Learned estimates of DFT results for known or invented materials

With an ML model of a dielectric-dependent hybrid + SOC, we obtain for PbHf0.25Ti0.75O3/BiAl0.25Sc0.75O3 on SrTiO3(001) (remark: this method failed a lab check) a barrier height for holes going from the first layer to the second layer of 0.11 eV.

Calculations on the junction between YScO₃ and Sr₀.₅Pb₀.₅HfO₃, coherently strained to (001)-oriented PbSnO₃ with an ML model of a dielectric-dependent hybrid + SOC (remark: this method failed a lab check) yield a barrier height for holes going from the first layer to the second layer of -0.67 eV.

Calculations on the junction between KNbO₃ and LaSc₀.₇₅In₀.₂₅O₃, coherently strained to (001)-oriented Sr₀.₅Ca₀.₅GeO₃ with an ML model of a dielectric-dependent hybrid + SOC (remark: this method failed a lab check) yield a barrier height for holes going from the first layer to the second layer of -0.22 eV.

With an ML model of a dielectric-dependent hybrid + SOC, we obtain for the junction between KTaO₃ and NaSbO₃, coherently strained to (001)-oriented Ca₀.₅Pb₀.₅SnO₃ (remark: this method failed a lab check) a barrier height for holes going from the first layer to the second layer of 0.42 eV.

Calculations on the junction between NaTa₀.₂₅Sb₀.₇₅O₃ and BaZr₀.₂₅Ti₀.₇₅O₃, coherently strained to (001)-oriented NaNbSe₃ with an ML model of a dielectric-dependent hybrid + SOC (remark: this method failed a lab check) yield a barrier height for holes going from the first layer to the second layer of -0.73 eV.

With an ML model of a dielectric-dependent hybrid + SOC, we obtain for CaTiO3/Na0.5Ag0.5Nb0.25Sb0.75O3 on AgTaO3(001) (remark: this method failed a lab check) a barrier height for holes going from the first layer to the second layer of -0.26 eV.

Calculations on β-In0.5Ga1.5O3/β-Al0.25In0.25Ga1.5O3 on β-Al1.5Ga0.5O3(010) with an ML model of a dielectric-dependent hybrid + SOC (remark: this method failed a lab check) yield a barrier height for holes going from the first layer to the second layer of 0.07 eV.

Calculations on PbHfO3/Sr0.5Ca0.5ZrO3 on BiScO3(001) with an ML model of a dielectric-dependent hybrid + SOC (remark: this method failed a lab check) yield a barrier height for holes going from the first layer to the second layer of 1.29 eV.